None of the values below was calculated or measured; each is a machine-learned estimate of what the named method would yield. Some random noise has been added.

For reference, the estimated r2SCAN+rVV10 film-substrate work of separation (including relaxation, with the impurity remaining on the surface where it is more stable) for Pt(001)/WO₃(010) (monoclinic tungsten trioxide structure) with fluorine at 0.38 monolayer coverage between film and substrate (remark: this method failed a lab check: a work of adhesion's change between two substrates) is 1.3 J/m2.
What does estimated r²SCAN give for the segregation energy per dopant atom of the fluorine interstitial at the boundary between Si(110) and a film of CaGe (CrB type) (remark: an idealized interface)? -3.40 eV.
As for the Rh(111)/TiO₂(110) (rutile structure) boundary decorated with a sheet density of 1.3e15 oxygen atoms per cm² (remark: not checked against measurements), the relaxed adhesion energy (work per area to split the interface, minimized over which surface keeps the impurity) with estimated r²SCAN comes out at 0.2 J/m2.
When substitutional carbon on the Ge site placed at the VSi₂-on-Ge(110) interface (remark: an idealized interface) is treated with estimated r²SCAN, the segregation energy per atom (most stable interface position minus a position inside the semiconductor) is -1.0 eV.
When zinc on a host lattice site at the interface of Y₃Ge₅ on Si(111) (remark: an idealized interface) is treated with estimated r²SCAN, the interfacial segregation energy (energy at the preferred interface site, taking the semiconductor interior as zero) is -1.35 eV.
Next is the Na_i defect placed at the TiNi₂Ga (relaxed from COD 1522461)-on-Si(001) interface (remark: an idealized interface), where estimated r²SCAN puts the dopant segregation energy at -0.3 eV.
The estimated HSE number for the complex binding energy (neutral pair from neutral constituents, energy cost of separating the pair) of a pair made of beryllium incorporated on the germanium sublattice and yttrium incorporated on the silicon sublattice in zinc-blende SiGe (ordered alloy) is 2.0 eV.
In this work, the dopant segregation energy (positive if the dopant prefers the semiconductor interior to every interface site) for RhIn on Si(001) with the C_i defect at the interface (remark: an idealized interface) at the estimated r²SCAN level is -2.0 eV.
Estimated HSE | a monovacancy with one N and three P substituted in its first shell in diamond-cubic Ge (Fd-3m) | total binding energy (neutral cluster relative to all its separate neutral parts, positive if bound) | 5.8 eV
The estimated r²SCAN interface segregation energy for an interstitial chromium atom at the Ir₂Si/SiGe(110) interface (remark: an idealized interface) is -2.79 eV.
With estimated HSE, the binding energy E<sub>b</sub> for neutral pair from neutral constituents (energy released on pairing) for a lithium interstitial defect adjacent to nitrogen on the oxygen site in hexagonal lanthanum sesquioxide (P-3m1, No. 164) is 3.4 eV.
Method: estimated HSE; property: binding energy of the complex for neutral pair from neutral constituents (energy released on pairing); structure: interstitial C adjacent to interstitial Ag (C_i–Ag_i) in 2H-WS2 (P6_3/mmc); value: 0.0 eV.
Estimated r²SCAN minimum segregation energy (interface minus semiconductor interior, at the most favourable site) for a substitutional beryllium atom at the Ge(111) face beneath a layer of Gd₃Si₅ (remark: an idealized interface): -0.72 eV.
The table lists the estimated r²SCAN work of adhesion (energy per area to part the interface into relaxed surfaces, leaving the impurity where the energy is lower) for PtCoO₂(011̄2) (delafossite structure) covered first with a sheet density of 6.5e14 hydrogen atoms per cm² and then with Ni(001) (remark: not checked against measurements) as 2.29 J/m2.
What does estimated r²SCAN give for the interfacial segregation energy of interstitial boron at the junction of a-Ti₀.₆Zn₀.₄O₁.₆ and SiGe(001) (remark: an idealized interface; a learned potential made the glass)? about -4.43 eV.
The estimated r²SCAN result for the relaxed work of separation (impurity left on the energetically preferred surface) of K(110) deposited over hydrogen at a coverage of 1.83 ML on Ni₂Si(100) (Co2Si structure) (remark: not checked against measurements) is 0.9 J/m2.
The estimated HSE prediction for the binding energy (positive if they attract) (between neutral defects) of a defect pair of a Zn interstitial and substitutional Sb on the Ti site (Zn_i–Sb_Ti) in tetragonal SrTiO3 is 0.1 eV.
Estimated bulk-to-interface transfer energy (dopant energy at the best interface site minus that in the semiconductor) for gallium on the Si sublattice at the SiGe(110) face beneath a layer of Ir (remark: an idealized interface) (estimated r²SCAN): -0.9 eV.
